Approximate values: calculated results with some random noise added.

Within the approximate DFT (r2SCAN) approximation, the binding energy (positive if they attract) (Cl_S(+1) + Nb_W(-1) → Cl_S–Nb_W(0)) for Cl on S's site next to Nb on W's site in 2H-WS2 (P63/mmc) takes the value about 0.8 eV.
Going by approximate DFT (r2SCAN), the binding energy (positive if they attract) (C_O(0) + F_O(+1) → C_O–F_O(+1)) for the (F$_{\mathrm{O}}$ + C$_{\mathrm{O}}$) complex in o-HfO$_2$ (#29) should be 0.13 eV.
Within approximate DFT (r2SCAN), the binding energy (positive if they attract) (v_Ga(-3) + H_i(+1) → v_Ga–H_i(-2)) for the (H$_{\mathrm{i}}$ + V$_{\mathrm{Ga}}$) complex in wurtzite GaN comes to 4.39 eV.
The entry for the (O$_{\mathrm{i}}$ + O$_{\mathrm{i}}$) complex in alpha-Al$_2$O$_3$ records the approximate hybrid DFT (HSE06) binding energy (positive if they attract) (O_i(0) + O_i(+1) → O_i–O_i(+1)) as 0.37 eV.
In this work, the binding energy (positive if they attract) (C_Si(-2) + v_O(-1) → C_Si–v_O(-3)) for C on Si's site next to a vacancy of O in α-quartz SiO2 (P3221) (remark: some electrons of C_Si–v_O(-3) may be the host's own; C_Si–v_O(-3) may not be converged; some electrons of C_Si(-2) may be the host's own; the host may rearrange around C_Si(-2)) at the approximate DFT (r2SCAN) level is about 1.9 eV.
